These calculated values have been blurred a little, so none is exact.

Result for ZnGa2O4(100) [Fd-3m] on top of Ba2PbO4(001) [I4/mmm], approximate r²SCAN+rVV10 with HSE06 band edges level, valence-band edge of ZnGa2O4 above that of Ba2PbO4: -2.8 eV.
[approximate r2SCAN meta-GGA] The E_bind of the vacancy-impurity complex (attractive if > 0) for vacancy-mediated Cu diffusion on the Ru sublattice in hcp elemental ruthenium is 0.25 eV.
Here the pairing energy for neutral defects (positive means attraction) for a N atom occupying a Se lattice site next to a Re atom occupying a W lattice site in 2H-tungsten(IV) selenide (remark: the donor level of Re_W is probably too deep) is given by approximate HSE06 hybrid DFT as 0.96 eV.
The value we adopt for the approximate HSE06 hybrid DFT pairing energy for neutral defects (positive means attraction) of substitutional N next to substitutional N in diamond (carbon) is about 4.1 eV.
The approximate r²SCAN+rVV10 with HSE06 band edges prediction for the conduction-band edge of AgAlS2 above that of Ge of I-42d AgAlS2(101) on Fd-3m Ge(110) is about 1.03 eV.
Entry for Pmmn CuTe(001) on P63/mmc Ta4AlC3(0001): approximate r²SCAN+rVV10 W_sep = 1.2 J m⁻².
Within the approximate r²SCAN (VASP, relaxed, k points: 4) approximation, the ΔΦBn for the B_Si defect coordinated to 1 Ti and 3 Si at site 2 in plane 2 of Si/a-Ti0.50Si0.50 junction sample 16 takes the value about 0.26 eV.
The entry for a Sb2Te3/ZrNCl heterobilayer records the approximate r²SCAN+rVV10 with HSE06 band edges conduction-band edge of Sb2Te3 above that of ZrNCl as about 0.02 eV.
For S_Ge at the a-Ti0.50(Si,Ge)0.50/Si0.5Ge0.5 interface (wide sample 5, plane 2, site 3, neighbors: 1 Ti, 3 Ge, 1 Si), the approximate HSE06+SOC dopant segregation energy referenced to the bulk is -1.5 eV.
